PbZn(AsSe<sub>4</sub>)(SeH) [P2<sub>1</sub>2<sub>1</sub>2<sub>1</sub>, no. 19] was studied in ML-r2SCAN meta-GGA (remark: without LO-TO splitting), where its highest zone-center phonon frequency equals 1932 cm⁻¹. (H3O)CdCl2F [P-3m1] was studied in ML-r²SCAN+rVV10 (remark: without LO-TO splitting), where its highest zone-center phonon frequency equals 3661 cm⁻¹.